Estimates for ideal, clean interfaces

| Crystal | Functional | Work of separation [J/m²] |
|---|---|---|
| Fm-3m Ag(100) on P21/m TaS3(10-2) | surrogate r2SCAN+rVV10 | 0.59 |